Machine-learning estimates, not calculations

Task: estimate the estimated HSE06 result for the N_i-N_i complex in monoclinic HfO2.
Answer: binding energy (> 0 is attractive) for N_i•• + N_i•• -> (N_i–N_i)•••• -0.1 eV

Q: What does ML-HSE06 give for the Mg_B-Lu_B complex in h-BN (space group P6_3/mmc, No. 194)?
A: The binding energy (> 0 is attractive) for Lu_B× + Mg_B• -> (Lu_B–Mg_B)• is 1.83 eV.

Task: estimate the ML-estimated HSE06 result for the Se_i-As_Zn complex in sphalerite ZnSe.
Answer: binding energy (> 0 is attractive) for As_Zn× + Se_i× -> (As_Zn–Se_i)× 0.67 eV

Q: What does ML-HSE06 give for O on Se's site next to Zr on W's site in 2H-WSe2 (space group P63/mmc)?
A: The binding energy (> 0 is attractive) for O_Se× + Zr_W′ -> (O_Se–Zr_W)′ is 0.59 eV.